Surrogate-model predictions

Pnma Ni2Si(101)/Fm-3m Ni(111) interface by surrogate r²SCAN+rVV10 → work of separation W_sep 4.36 J/m^2